Estimates, from a fitted model

Table. ML-estimated linear thermal expansion coefficient [ppm/°C].
Li2V2H2O7 is 20
Na3SeF is 29
La2Dy0.75Co0.25O4.15 is 10
Sr2DyNbO6 is 9
Ti2N2O is 7.2
Im-3m Ta0.99Hf0.01 is 6.6
Ce2CrP3 is 12
TmVSi3O10 is 3.3